amorphous silicon magnesium oxynitride (Mg/(Si+Mg) = 0.43, N/(N+O) = 0.21) | an ML model of a learned potential | density 2.7 g/cm³